Estimates for ideal, clean interfaces

1. cadmium(10-10) (P6_3/mmc)/nickel monoaluminide (110) (Pm-3m): ML-predicted r2SCAN+rVV10 work of interfacial separation 1.9 J/m²